* GeSeS(100) surface in P21/c: ML-DFT-r2SCAN E_vac − E_VBM 6.36 eV
* radium cadmium beryllium oxide (RaCd2BeO4) in I-42m, (102) surface: ML-DFT-r2SCAN E_vac − E_VBM 4.49 eV
* In2BAs3O12(12-31) surface in P63/m: ML-DFT-r2SCAN E_vac − E_VBM 7.46 eV
* PtScAs8F24 in Cmm2, (100) surface: ML-r²SCAN+rVV10 E_vac − E_VBM 6.85 eV
* LiC10NF14(112) surface in P-1: ML-DFT-r2SCAN E_vac − E_VBM 6.73 eV
* LaMgAsO(212) surface in P4/nmm: ML-DFT-r2SCAN E_vac − E_VBM 3.83 eV
* CuBi2O2(PO4) in C2/m, (100) surface: ML-DFT-r2SCAN E_vac − E_VBM 4.69 eV
* LiScSiSe4 in I222, (100) surface: ML-DFT-r2SCAN E_vac − E_VBM 6.17 eV
* C20H44N4NiO4P2S4(01-1) surface in P-1: ML-r²SCAN+rVV10 E_vac − E_VBM 4.26 eV
* HfGeAsCs(010) surface in Pca21: ML-r²SCAN+rVV10 E_vac − E_VBM 1.46 eV
* MgGa3GeN5(10-1) surface in P-1: ML-DFT-r2SCAN E_vac − E_VBM 5.28 eV
* AlCuSi2Te3As6(001) surface in Cm: ML-DFT-r2SCAN E_vac − E_VBM 4.96 eV
* rubidium germanide (RbGe) in P-43n, (110) surface: ML-DFT-r2SCAN E_vac − E_VBM 2.26 eV
* potassium sodium magnesium phosphide (KNa2MgP15) in P4/nmm, (001) surface: ML-DFT-r2SCAN E_vac − E_VBM 4.38 eV
* Ga24ZrSi5O48 in P2/m, (101) surface: ML-DFT-r2SCAN E_vac − E_VBM 8.03 eV
* KBS2(10-11) surface in R-3c: ML-DFT-r2SCAN E_vac − E_VBM 5.29 eV
* copper indium gallium sulfide (Cu2InGaS4) in I-42m, (001) surface: ML-DFT-r2SCAN E_vac − E_VBM 5.00 eV
* TlFePO4(100) surface in Pnma: ML-DFT-r2SCAN E_vac − E_VBM 3.89 eV
* NdBrF2(001) surface in P21/m: ML-r²SCAN+rVV10 (remark: 4f levels left out) E_vac − E_VBM 7.99 eV
* lithium hafnium nitride (LiHf2N3) in Cmcm, (130) surface: ML-DFT-r2SCAN E_vac − E_VBM 4.24 eV
* SrHo2Se4 in Pnma, (210) surface: ML-r²SCAN+rVV10 (remark: 4f levels left out) E_vac − E_VBM 5.52 eV
* BaYScSi2O9(001) surface in P-1: ML-DFT-r2SCAN E_vac − E_VBM 5.29 eV
* potassium zinc selenide (K2Zn3Se4) in Ibam, (110) surface: ML-r²SCAN+rVV10 E_vac − E_VBM 4.94 eV
* rubidium thallium selenide (Rb5TlSe4) in P21/m, (001) surface: ML-DFT-r2SCAN E_vac − E_VBM 3.48 eV